Estimates from a network trained on simulations for possibly hypothetical materials

## KNbO3/SrZrO3 on BaTiO3(001)
an ML model of a dielectric-dependent hybrid + spin-orbit coupling results
remark: this method failed a lab check
E_c(SrZrO3) - E_c(KNbO3): 2.55 eV